Source of all values: a machine-learned model estimating the named method's output, not calculations or measurements. Some random noise has been added.

If ML-r2SCAN+rVV10 is used for the Pt(111)/Al2O3(11-20) (corundum structure) junction incorporating 5.6 atoms/nm² of chromium (remark: this method failed a lab check: a work of adhesion's change between two substrates), the resulting relaxed work of separation (impurity left on the energetically preferred surface) is 1.32 J m-2.
At the ML-HSE level, the binding energy (positive if they attract) (between neutral defects) for an arsenic–zirconium defect pair (As_{Ge}–Zrᵢ) in zinc-blende SiGe (F-43m, No. 216, an ordered alloy) is 0.12 eV.
In the ML-r²SCAN description of the PdSn/Si(111) interface with an interstitial nickel atom (remark: an idealized interface), the best-site segregation energy (interface minus semiconductor interior) is about -1.39 eV.
The relaxed work of separation (impurity left on the energetically preferred surface) obtained with ML-r2SCAN+rVV10 for the Ta(110)-on-YAlO3(100) (orthorhombic perovskite structure) interface carrying 9.2e14 oxygen atoms per square centimetre (remark: this method failed a lab check: a work of adhesion's change between two substrates) is about 1.7 J m-2.
ML-r2SCAN+rVV10 predicts the relaxed work of separation (cost per unit area of detaching the film, with the impurity on the more favourable face) for Ir(111) deposited over an amount of oxygen equivalent to 0.56 ML on B-terminated VB2(0001) (aluminium diboride structure) (remark: this method has passed no lab check, and failed one on pairs that react) to be about 0.9 J m-2.
For the F-Ta pair (F_Si–Ta_Si) in Si, the binding energy (neutral defects, positive if bound) expected from ML-HSE is 2.62 eV.
Q: What is the ML-r²SCAN interface segregation energy (lowest-energy interface site minus semiconductor bulk site) for an interface between LaC2 and Si(100) containing the aluminum interstitial (remark: an idealized interface)? A: about -1.95 eV.
ML-r²SCAN | manganese at an interstitial site sitting between the Ta2B film and the Si(100) surface (remark: an idealized interface) | bulk-to-interface segregation energy | about -2.4 eV
The short answer is that the ML-HSE binding energy (positive if they attract) (between neutral defects) for the complex formed by an interstitial fluorine atom and a hafnium vacancy in hafnon (HfSiO$_4$) is 3.31 eV.
